{"formula": "interface between Ta2B and AlSb (001)", "xc": "ML-r²SCAN with HSE06 band edges", "remark": "this method failed a lab check", "Schottky barrier Φ_p [eV]": 0.6}
{"formula": "Ir5FeMn2", "sg": "I4/mmm", "xc": "ML-r²SCAN", "hyperbolic bandwidth [eV]": 0.00}
{"formula": "NaAlH4", "sg": "I41/a", "xc": "ML-r²SCAN", "universal anisotropy index A^U": 0.28}
{"formula": "WBeO4", "sg": "I-4", "xc": "ML-HSE06", "estimated smallest direct gap [eV]": 6.6}